NaF (100) covered by Sb₂Se₃ (100) by ML-r2SCAN+rVV10 with HSE06 band edges => valence band offset ΔEv (positive if lower in NaF) 3.30 eV